Neural-network predictions for materials that may not exist

ML-r2SCAN meta-GGA run on orthorhombic NiRu10Rh [Cmmm], (010)-oriented surface finished: specific surface energy = 2.57 J/m²
ML-r²SCAN+rVV10 run on triclinic K6NaPb5N18 [P-1], (010)-oriented surface finished: specific surface energy = 0.30 J/m²
ML-r2SCAN meta-GGA run on monoclinic Sn2GeRuS4 [Cc], (22-1)-oriented surface finished: specific surface energy = 0.59 J/m²
ML-r2SCAN meta-GGA run on LaBiO2 [P-3], (0001) surface finished: specific surface energy = 0.42 J/m²
ML-r²SCAN+rVV10 run on ScGaTe2 [Cmcm], (001) surface finished: specific surface energy = 0.44 J/m²
ML-r2SCAN meta-GGA run on cubic FePd [Pm-3m], (100)-oriented surface finished: specific surface energy = 1.92 J/m²
ML-r2SCAN meta-GGA run on monoclinic Mg2Sc3Ga8FeRh3 [C2], (100)-oriented surface finished: specific surface energy = 1.33 J/m²
ML-r²SCAN+rVV10 run on tetragonal Ac3O4At [P4/mmm], (210)-oriented surface finished: specific surface energy = 0.81 J/m²